ML-GGA-PBEsol gives GeNi6Ti (#25) a shear modulus of 81 GPa.
ML-r²SCAN+rVV10 predicts that P21Se50S29 glass (remark: a learned potential made the glass) has a Young's modulus of 12.2 GPa.
ML-r²SCAN+rVV10 predicts that CsFrI5In (#173) has a hole mass of 2.86 m_e.
ML-r²SCAN+rVV10 with HSE06 band edges gives 1L WSi2N4 on a tantalum(111) electrode (remark: this method failed a lab check) an electron barrier of 0.15 eV.
ML-HSE predicts that AgB6SbO12 (C2/m) has a predicted band gap of 4.55 eV.
ML-r²SCAN gives AlGeLaO6Sr (#129) a hole mass of 1.69 m_e.
ML-r²SCAN predicts that As2NbPd (#160) has a resistivity at 300 K of 69 μΩ cm.
an ML model of a dielectric-dependent hybrid with spin–orbit coupling gives the junction between BaHf0.25Sn0.75O3 and CaHf0.75Ti0.25O3 on NaNbO3(001) (remark: this method failed a lab check) a hole barrier from the first layer into the second of -0.35 eV.
ML-HSE predicts that the C_O defect in LaO3Y (#62) (remark: further charges may be stable) has a transition level above valence band (+1/0) of 3.11 eV.
ML-r²SCAN+rVV10 predicts that 36.5Al2O3–22.2Y2O3–25.4SiO2–15.9HfO2 glass (mol%) (remark: a learned potential made the glass) has a formation energy of -3.43 eV/atom.
an ML model of a dielectric-dependent hybrid with spin–orbit coupling predicts that the junction between silver niobate and Sr0.5Ca0.5Zr0.25Sn0.75O3 on LaGaO3(001) (remark: this method failed a lab check) has an electron barrier from the first layer into the second of 2.16 eV.
ML-r²SCAN gives the (101) face of S2Se14TlV8 (#10) a surface energy of 0.12 J/m².
ML-r²SCAN predicts that OTiW (#129) has a bulk modulus of 237 GPa.
ML-r²SCAN+rVV10 gives a rhombohedral Y6WO12(11-20)/orthorhombic Ba3P4(110) stack (remark: this method failed a lab check) a work of separation of 1.08 J/m².
ML-r²SCAN+rVV10 gives 72In2O3–28Sc2O3 glass (mol%) (remark: a learned potential made the glass) a Young's modulus of 114 GPa.
ML-r²SCAN predicts that the (0001) face of CsSe2Y (#166) has a surface energy of 0.40 J/m².